Surrogate-model predictions

Calculations on GaAs (100) on a Ba2MgWO6 (100) substrate with surrogate r2SCAN+rVV10 yield a work of separation (WoS) of 1.5 J/m^2.
With surrogate r2SCAN+rVV10, we obtain for Pa-3 PdAs2(110) on I41md TaAs(101) a work of separation (WoS) of 2.7 J/m^2.
With surrogate r2SCAN+rVV10, we obtain for TiB2 (0001) on a B6O (10-11) substrate (remark: this method failed a lab check: work of separation) a work of separation (WoS) of 5.8 J/m^2.
Calculations on Mo3Si (111) on a KNdS2 (0001) substrate with surrogate r2SCAN+rVV10 (remark: this method failed a lab check: work of separation) yield a work of separation (WoS) of 0.6 J/m^2.
With surrogate r2SCAN+rVV10, we obtain for Pnma TiSi(110) on R-3 MnTiO3(10-14) (remark: this method failed a lab check: work of separation) a work of separation (WoS) of 2 J/m^2.
With surrogate r2SCAN+rVV10, we obtain for R-3m Y2C(0001) on Fm-3m K2S(111) (remark: this method failed a lab check: work of separation) a work of separation (WoS) of 0.2 J/m^2.
Calculations on P63/mmc NbSe2(0001) on P-421m BaS3(100) with surrogate r2SCAN+rVV10 (remark: this method failed a lab check: work of separation) yield a work of separation (WoS) of 0.3 J/m^2.
Calculations on Li (111) on a Ti5Si3 (0001) substrate with surrogate r2SCAN+rVV10 yield a work of separation (WoS) of 1.9 J/m^2.
With surrogate r2SCAN+rVV10, we obtain for Pm-3m ThRh3(100) on Pm-3m BaMoO3(111) a work of separation (WoS) of 4.1 J/m^2.
Calculations on In (101)/diamond-structured C (110) with surrogate r2SCAN+rVV10 (remark: this method failed its lab check) yield an interfacial cleavage energy of 2.2 J/m^2.
With surrogate r2SCAN+rVV10, we obtain for Fm-3m PbS(111) on P63/mmc WS2(0001) a work of separation (WoS) of 0.3 J/m^2.
Calculations on La (111)/LaAlO3 (10−10) with surrogate r2SCAN+rVV10 (remark: this method failed a lab check: a work of adhesion's change between two substrates) yield an interfacial cleavage energy of 1.6 J/m^2.
With surrogate r2SCAN+rVV10, we obtain for Ca2SiO4 (010) on an InF3 (01-12) substrate a work of separation (WoS) of 2 J/m^2.
With surrogate r2SCAN+rVV10, we obtain for Ir (110) on a Ca3WO6 (10-1) substrate (remark: this method failed a lab check: work of separation) a work of separation (WoS) of 1.9 J/m^2.
Calculations on Ta (100) on an Y2GeO5 (10-1) substrate with surrogate r2SCAN+rVV10 (remark: this method failed a lab check: work of separation) yield a work of separation (WoS) of 2.5 J/m^2.
Calculations on F-43m BN(110) on P-3m1 CaMg2N2(0001) with surrogate r2SCAN+rVV10 yield a work of separation (WoS) of 0.9 J/m^2.